BaV₄NiSeO₁₃ [#2] / ML-r2SCAN+U / band-gap shift per unit pressure: -15 meV/GPa